However they are worded, all statements below give machine-learned estimates of the named method's results, not calculations or measurements. Some random noise has been added.

Property: segregation energy per atom (most stable interface position minus a position inside the semiconductor); system: the C interstitial at an interface site in the ZrRh3/Ge(110) stack (remark: an idealized interface); surrogate r²SCAN value: -1.8 eV.
Entry for the TiN(001)/CrB-structured VB(111) junction incorporating 5.7 atoms of F per square nanometre (remark: not checked against measurements): surrogate r²SCAN relaxed separation work = 0.56 J/m².
The binding energy (positive if they attract) (between neutral defects) obtained with surrogate HSE for interstitial Li next to substitutional Re in diamond cubic Si is 1.8 eV.
Turning to Sc on Ge's site next to interstitial H in zinc-blende SiGe (F-43m, an ordered alloy), the surrogate HSE pair binding energy for neutral pair from neutral constituents (positive = bound) amounts to 2.0 eV.
